compound, symmetry, method, direct absorption onset at α = 1 μm⁻¹ [eV]
tetragonal Na2Mg2BiAs, P4mm, ML-r²SCAN+rVV10 shifted to the HSE06 gap, 1.11
tetragonal CoGaInO4, P41, ML-r²SCAN+U shifted to the HSE06 gap, 3.36
monoclinic YCuSnSe3, P21/m, ML-r²SCAN+rVV10 shifted to the HSE06 gap, 2.11
orthorhombic FeMoO2Cl2, Pmm2, ML-r²SCAN+U+rVV10 shifted to the HSE06 gap, 2.18
orthorhombic CaTl2HgPt2F10, Imma, ML-r²SCAN+U shifted to the HSE06 gap, 2.94
Pb2GeSe2S2, P21/m, ML-r²SCAN+rVV10 shifted to the HSE06 gap, 2.26
orthorhombic Be3Se2S, Cmc21, ML-r²SCAN+rVV10 shifted to the HSE06 gap, 5.17
triclinic K5Pd2F12, P-1, ML-r²SCAN shifted to the HSE06 gap, 2.50
Na14Ca6Ag3P8O36, P-1, ML-r²SCAN shifted to the HSE06 gap, 1.81
triclinic C13H14F2O, P-1, ML-r²SCAN+rVV10 shifted to the HSE06 gap, 4.46
YbAl2O4Cl, P4/mmm, ML-r²SCAN shifted to the HSE06 gap, 4.36
Tl2WOCl5, I4mm, ML-r²SCAN+U+rVV10 shifted to the HSE06 gap, 3.03
monoclinic BaRaCuO3, C2/m, ML-r²SCAN shifted to the HSE06 gap, 2.96
LiYb2Cl5, C2/c, ML-r²SCAN shifted to the HSE06 gap + spin-orbit coupling, 3.44
monoclinic Sr2Mn5F14, C2/c, ML-r²SCAN shifted to the HSE06 gap, 6.10
orthorhombic CrB2O6, Ibam, ML-r²SCAN shifted to the HSE06 gap, 2.77
triclinic SrSbTe2F, P-1, ML-r²SCAN+rVV10 shifted to the HSE06 gap, 1.06
monoclinic KRhWO4, Cm, ML-r²SCAN shifted to the HSE06 gap, 2.33
CsY(SeO3)Br2, P21/c, ML-r²SCAN+rVV10 shifted to the HSE06 gap, 5.67
CuMgF4, Cmc21, ML-r²SCAN shifted to the HSE06 gap, 4.92
monoclinic Li2YAlS4, P2/m, ML-r²SCAN shifted to the HSE06 gap, 3.45
cubic Ca9Cd3Bi8N16, P213, ML-r²SCAN shifted to the HSE06 gap, 1.72
orthorhombic Li2SiSe3, Cmc21, ML-r²SCAN shifted to the HSE06 gap, 3.66
triclinic Sn8H20S2Si2, P-1, ML-r²SCAN+rVV10 shifted to the HSE06 gap, 2.88
HfBi2H9W2Se8N3, P21/c, ML-r²SCAN+rVV10 shifted to the HSE06 gap, 2.07
monoclinic FeAsO3F, P21/m, ML-r²SCAN+U shifted to the HSE06 gap, 3.76
orthorhombic BaRaSn2H8, Fmm2, ML-r²SCAN shifted to the HSE06 gap + spin-orbit coupling, 2.14
tetragonal PrIr2O4Cl, P4/mmm, ML-r²SCAN shifted to the HSE06 gap, 2.22
monoclinic Li2In2GeS6, Cc, ML-r²SCAN shifted to the HSE06 gap, 3.42
trigonal BaTiMoO6, P-31c, ML-r²SCAN shifted to the HSE06 gap, 3.98
Ba2Al4TeAs2Se4, P-1, ML-r²SCAN+rVV10 shifted to the HSE06 gap, 3.02
NbCr2FeF14, Cm, ML-r²SCAN+U shifted to the HSE06 gap, 3.98